| formula | symmetry | system | method | surface energy γ [J m-2] |
|---|---|---|---|---|
| Ba2Ir2ZnSn3 | Cm | (010) surface plane | ML-DFT (r2SCAN) | 0.86 |
| Mn8Co4P6C3 | R-3m | (11-20) surface plane | ML-DFT (r2SCAN) | 1.65 |
| La2AlGe2 | Immm | (103) surface plane | ML-DFT (r2SCAN) | 0.87 |
| Sc3Ta2Mo7C12N4 | P2/c | (101) surface plane | ML-DFT (r2SCAN) | 2.28 |
| V2W3MoO17 | P-1 | (01-2) surface plane | ML-DFT (r2SCAN) | 0.45 |
| Na2Mg3Pb2 | Ibam | (110) surface plane | ML-DFT (r2SCAN) | 0.43 |
| Sr3In2O6 | I4/mmm | (301) surface plane | ML-DFT (r2SCAN) | 0.97 |
| Mn2TiSe4 | Cmmm | (201) surface plane | ML-DFT (r2SCAN) | 0.34 |
| Cs7Ag4 | C2/m | (001) surface plane | ML-r2SCAN+rVV10 | 0.12 |
| CaW7 | P4/mmm | (001) surface plane | ML-r2SCAN+rVV10 | 0.54 |
| MnCo2Pt2 | P4/m | (201) surface plane | ML-DFT (r2SCAN) | 1.91 |
| K8Cu3As5O14 | P21 | (100) surface plane | ML-DFT (r2SCAN) | 0.26 |
| BaSi2 | P63/mmc | (10-10) surface plane | ML-DFT-PBEsol | 0.60 |
| PaNbO5 | P2221 | (021) surface plane | ML-DFT (r2SCAN) | 0.97 |
| BeCdSeS | P3m1 | (10-10) surface plane | ML-r2SCAN+rVV10 | 0.49 |
| ScFe3Co2 | P6/mmm | (11-20) surface plane | ML-DFT (r2SCAN) | 2.24 |